Estimated by a model fitted to DFT

Formula; Symmetry; Case; Functional; Remark; Result
indium gallium zinc oxide; P2/m, no. 10; defect pair of Sr replacing Zn and vanadium in an interstitial position, chemically ordered alloy; ML-predicted hybrid DFT (HSE06); -; binding energy (Fermi level at the conduction band minimum, positive means attraction) 0.27 eV
wurtzite AlN; P63mc; Si on N's site next to interstitial Ni; surrogate hybrid DFT (HSE06); shallow levels aren't counted; (5+/4+) charge transition level above the VBM 0.12 eV
alpha-aluminium oxide; R3̄c, no. 167; defect pair of B replacing Al and Li in an interstitial position; ML-predicted hybrid DFT (HSE06); -; binding energy (neutral pair from neutral constituents, positive means attraction) 2.11 eV
BN; F-43m; Al on B's site next to S on N's site; ML-hybrid DFT (HSE06); -; binding energy (Al(B)⁰ + S(N)⁺ + 2 e⁻ ⇌ (Al(B)-S(N))⁻, positive means attraction) -0.63 eV
4H-SiC; P63mc; As on C's site next to Sc on Si's site; ML-estimated hybrid DFT (HSE06); -; binding energy (As(C)⁺ + Sc(Si)⁰ ⇌ (As(C)-Sc(Si))⁺, positive means attraction) 0.46 eV
rhombohedral lanthanum aluminum oxide; -; defect pair of B replacing Al and an O vacancy; ML-estimated hybrid DFT (HSE06); -; binding energy (Fermi level in the middle of the gap, positive means attraction) 0.93 eV
gallium(III) phosphide; -; defect pair of Al replacing Ga and Zn replacing Ga; estimated hybrid DFT (HSE06); -; binding energy (Fermi level at the conduction band minimum, positive means attraction) 0.01 eV
monoclinic zirconium oxide; -; defect pair of Al replacing Zr and Si replacing Zr; estimated hybrid DFT (HSE06); shallow levels aren't counted; (2+/+) charge transition level above the VBM 0.43 eV